* Zn24NbV15O64 (R3m, no. 160): ML-r²SCAN E_f -2.16 eV atom⁻¹
* Cs3SbTe4 (Pmn21, no. 31): ML-HSE06 estimated VBM–CBM gap 1.57 eV